Estimates for ideal, clean interfaces

## film of Pnma Ni2Si (100) on R-3c Cr2O3 (0001)
estimated r²SCAN+rVV10 results
remark: this method failed a lab check: work of separation
ideal work of separation (W_sep): 2.09 J/m2